{"formula": "tetragonal Y4AgZn3", "sg": "P4/mmm", "xc": "ML-r²SCAN", "predicted band gap with spin-orbit coupling [eV]": 0.0}
{"formula": "rhombohedral Ca3La4O9", "sg": "R3", "xc": "ML-r²SCAN", "widest phonon gap [cm-1]": 23}